Machine-learning estimates, not calculations

1. Pt$_2$Ge$_3$(100) on top of SiC$_2$N$_4$(110): ML-estimated r²SCAN+rVV10 (remark: this method failed a lab check: work of separation) work of separation 0.5 J/m²
2. PdCoO$_2$(01$\bar{1}$2) on top of Cu$_2$SnTe$_3$(010): ML-estimated r²SCAN+rVV10 work of separation 1.06 J/m²